CsErB2Te2S3 (C2) by ML-r²SCAN+rVV10 => m_h* along c 4 m_e
Cs7CaMgCd2Br15 (P21) by ML-r²SCAN+rVV10 => m_h* along c 10 m_e
RbLi2PSe4 (I222) by ML-r²SCAN+rVV10 => m_h* along c 1.8 m_e
Li8PuSe6 (R-3) by ML-r2SCAN => m_h* along c 1.7 m_e
LiGaCe2N4 (Cmcm) by ML-r2SCAN => m_h* along c 1.9 m_e
Mg6Ge2Si (Immm) by ML-r2SCAN => m_h* along c 0.6 m_e
Ni2TiZrO6 (R3) by ML-r²SCAN+U => m_h* along c 7 m_e
Ca2CeThAs4 (P2/m) by ML-r²SCAN+rVV10 => m_h* along c 1.0 m_e
barium dicarbide (I4/mmm) by ML-r2SCAN => m_h* along c 1.8 m_e
K5LaO4 (Pmmn) by ML-r2SCAN => m_h* along c 9 m_e
Li2BaSrAsP (P3m1) by ML-r2SCAN => m_h* along c 1.2 m_e
Ba6Sr2Ca4Bi3P3O3 (I4mm) by ML-r²SCAN+rVV10 => m_h* along c 6 m_e